ML estimates for possibly hypothetical materials (not first-principles results).

ML-r2SCAN run on Sc3Pd2In (space group No. 11) finished: fraction of daylight transmitted by a 10-nm-thick film = 35 %
ML-r²SCAN with HSE06's shift run on non-crystalline Al-Hf-Si-O (cation ratio Al:Hf:Si = 58:29:13) (remark: a learned potential made the glass; this method failed a lab check) finished: n (λ = 633 nm) = 1.79